Predictions of a model fitted to DFT for possibly hypothetical materials (not simulated directly).

According to ML-r²SCAN and r²SCAN+rVV10, ordered Ba₀.₇₅Sr₀.₂₅Te [Cmmm, orthorhombic] has an εs of 11. According to ML-r²SCAN+rVV10, SrAl(OH)₂F₃ [P1̄, triclinic] has a valence-band hole effective mass of 7 mₑ. According to ML-r2SCAN, V_N (q = 0) in Zr₂Re₇N₁₄ [Amm2, orthorhombic] (nitrogen-rich environment) has an E_f of 0.6 eV. At the ML-HSE06 level, the (110) surface of ZnYCrS4 [Imma] (from the bulk band edges) shows an ionization potential (IP) of 6.2 eV. According to ML-r2SCAN, Ti₁₅Ag₂Sn₃N₄ [Cmmm, orthorhombic] has a bulk modulus of 147 GPa. At the ML-r2SCAN level, FrClF₆ [Pmm2, orthorhombic] shows a conduction-band effective mass of 6 mₑ. According to ML-r²SCAN+rVV10 with HSE06 band edges, V_W in ordered W₀.₅Mo₀.₅S₂ [P3̄m1, trigonal] (remark: further charges may be stable) has a (0/−) thermodynamic transition level above the valence band edge of 0.4 eV. At the ML-PBEsol level, a (110)-oriented surface of GaSm [I4₁/amd, tetragonal] shows a work function of 3.4 eV. At the ML-HSE06+SOC level, the junction between In₀.₉₃₇₅Al₀.₀₆₂₅As₀.₈₇₅Sb₀.₁₂₅ and AlGaSb (93.75% Al) (substrate: In₀.₆₈₇₅Ga₀.₃₁₂₅As(001)) (remark: this method failed a lab check) shows a conduction band offset (second layer relative to the first layer) of 1.1 eV. According to ML-r2SCAN, NaAgZn₄La₂O₈ [P6₃/mmc, hexagonal] has a directionally averaged lattice thermal conductivity κl at 300 K for a monoisotopic composition (Peierls–Boltzmann equation, r2SCAN) of 6 W/m-K. According to ML-r²SCAN+rVV10, melt-quenched amorphous Y₁₇.₄Hf₆.₉Al₆.₂Ta₅.₈O₆₃.₇ (remark: a learned potential made the glass) has a ρ of 6.4 g/cm^3. At the ML-RPBE level, a (120)-oriented surface of AgCuZnGeTe₄ [I4̄, tetragonal] shows an energy of hydrogen adsorption with the revised Perdew–Burke–Ernzerhof (RPBE) functional of 0.2 eV. According to ML-r2SCAN, a (112)-oriented surface of Ni₃GeS₄ [I4̄2m, tetragonal] has a surface energy γ of 0.5 J/m^2. According to ML-r²SCAN+rVV10, amorphous Pt61Al39 oxynitride with 62% N (remark: a learned potential made the glass) has a ρ of 8.0 g/cm^3. At the ML-r²SCAN+rVV10 level, Hf₂Si(101) [I4/mcm] deposited on Bi₂GeO₅(110) [Cmc2₁] (remark: this method failed a lab check) shows an ideal work of separation of 3.3 J/m^2. At the ML-r2SCAN level, the ZrCu₅/Si(111) contact shows an interface energy of 0.3 J/m^2.